Estimates, from a fitted model

Columns: ML-estimated formation enthalpy per atom [eV/at.]; ML-estimated θ_D [kelvin]
O<sub>4</sub>PtSn: -1.28 459
NbTi<sub>2</sub>: -0.03 233
Mo<sub>2</sub>O: -0.75 398
Cl<sub>6</sub>CsInRb<sub>2</sub>: -1.97 151
Te<sub>3</sub>Yb: -0.92 168
Bi<sub>3</sub>Ho<sub>4</sub>: -0.92 185
Na<sub>8</sub>Se<sub>6</sub>Sn: -1.12 218
AlO<sub>3</sub>Tl: -2.08 449
Lu2Si: -0.74 268
Ga<sub>2</sub>O<sub>11</sub>Pd<sub>2</sub>S<sub>2</sub>: -1.50 349
Cs<sub>2</sub>F<sub>2</sub>I<sub>2</sub>Sn: -1.98 120
Co<sub>4</sub>Fe<sub>5</sub>Ga<sub>3</sub>GdNi: -0.28 369
Sn<sub>0.9</sub>Cd<sub>0.1</sub>O<sub>2</sub>: -1.93 503
RhTi<sub>0.1168</sub>As<sub>2.8032</sub>: -0.43 359
Na<sub>3</sub>O<sub>4</sub>P: -2.51 481
As<sub>2</sub>FeO<sub>15</sub>Pb<sub>4</sub>Sm<sub>3</sub>: -2.16 290
Rb2Mo3SeO13: -1.83 269
Br<sub>5</sub>Sn<sub>2</sub>Tl: -0.87 128
BrInS: -0.90 169
HO<sub>2</sub>Sb: -1.23 245
Bi0.4Na0.6Ti0.7Zr0.3O3: -2.74 426
Ti3S: -0.89 397
Ga<sub>5</sub>Lu: -0.35 272
Co<sub>2</sub>Te<sub>3</sub>: -0.20 249
R-3m ClF<sub>2</sub>Rb: -1.81 182
CrI<sub>7</sub>S: -0.17 108
Ni<sub>2</sub>O<sub>4</sub>Ti: -2.13 581
Ga3Li: -0.21 310
CrSr2O5: -2.67 346
Br<sub>3</sub>La<sub>2</sub>N: -2.24 191
Pnma Fe<sub>0.95</sub>Mg<sub>0.05</sub>As: -0.24 397
R-3 Zn2CO4: -1.74 375